Neural-network predictions for known or invented materials

Nb4ReN2 in I4/mmm, tetragonal was studied in ML-r2SCAN, where its modulus of rigidity (G) equals 124 GPa. Within ML-HSE06+SOC, the InxGa1−xP (x = 0.875)–ZnxMg1−xSe (x = 0.6875) heterointerface on GaAs(001) (remark: this method failed a lab check) is found to have a valence band offset ΔE_v (positive if lower in Zn0.6875Mg0.3125Se) of 0.8 eV. a-Hf-La-O-N (cation ratio Hf:La = 92:8, N/(N+O) = 0.38) was studied in ML-r2SCAN+rVV10 (remark: a learned potential made the glass), where its material density equals 9.6 g/cm^3. The (103) surface plane of WReAl2Zn2 in P4mm, tetragonal was studied in ML-LDA, where its E_surf equals 2.1 J/m2. A neutral Fe-site vacancy (V_Fe) in Fe4Ni2Pt in I4/mmm, tetragonal (Fe-rich) was studied in ML-r2SCAN, where its E_f equals 1.4 eV. Cu-site Mg (Mg_Cu) in Cu2InAlTe4 in I-42m, tetragonal was studied in ML-HSE06 (remark: further charges may be stable), where its (+/0) CTL above the VBM equals 1.2 eV. Within ML-r2SCAN, Sc5Mn2N7 in Cmmm, orthorhombic is found to have a compression modulus of 197 GPa. Within ML-r2SCAN, the (110) surface of MgPdIn3 in I4mm is found to have a work function φ of 4.0 eV.